Crystal, Symmetry, Case, Theory, Remark, IP [eV]
HfO₈RhSbZn₂, "C2, No. 5", (100) surface, ML-DFT (r2SCAN), -, 5.51
Mg₅NiO₆, "C2/m, No. 12", (120) surface, ML-DFT (r2SCAN), -, 4.59
Ba₄O₆Tc, "P4/mmm, No. 123", (101) surface, ML-DFT (PBEsol), -, 2.12
FrGdTe2, R-3m, (10-110) surface, ML-DFT (r2SCAN), -, 4.28
BiInTe, "Pnma, No. 62", (001) surface, ML-r2SCAN+rVV10, -, 5.18
Mg₃Se₂Te, "Cmc2₁, No. 36", (100) surface, ML-r2SCAN+rVV10, -, 6.45
Tc2O7, P212121, (001) surface, ML-DFT (r2SCAN), -, 8.90
Pb2IClF2, P4mm, (103) surface, ML-DFT (r2SCAN), -, 6.31
RuHgTe4, P21/c, (010) surface, ML-r2SCAN+rVV10, -, 4.68
Al₄HfO₈, "C2/m, No. 12", (100) surface, ML-DFT (r2SCAN), -, 7.44
AuCl₆Ge₂Na, "Pa3̄, No. 205", (111) surface, ML-DFT (r2SCAN), -, 7.16
O₆Pb₂PuTi, "Fm3̄m, No. 225", (111) surface, ML-DFT (r2SCAN), -, 4.70
MnHf7O16, Immm, (010) surface, ML-DFT (r2SCAN), -, 7.07
AgAlC₂O₆, "P6₃/m, No. 176", (0001) surface, ML-DFT (r2SCAN), -, 5.10
Ag₃AlIn₂O₆, "C2/m, No. 12", (120) surface, ML-DFT (r2SCAN), -, 5.39
Nd2Tb4O9, P2/m, (001) surface, ML-DFT (r2SCAN), 4f levels left out, 5.57
As₂Ba₂O₈Sn, "C2/m, No. 12", (001) surface, ML-r2SCAN+rVV10, -, 5.64
CsCu2AuS2, C2/m, (201) surface, ML-r2SCAN+rVV10, -, 4.30
Y2SnSe4, C2/m, (203) surface, ML-r2SCAN+rVV10, -, 4.96
sodium dineptunate, "P2₁/c, No. 14", (001) surface, ML-DFT (r2SCAN), -, 4.78
Zr4O5N2, C2/m, (100) surface, ML-r2SCAN+rVV10, -, 6.25
AlMg₆P₆Sb₃, "Pca2₁, No. 29", (111) surface, ML-DFT (r2SCAN), -, 4.51
La₂O₆W, "R3̄, No. 148", (0001) surface, ML-DFT (r2SCAN), -, 6.18
Ba2Bi2S5, C2/m, (001) surface, ML-r2SCAN+rVV10, -, 5.34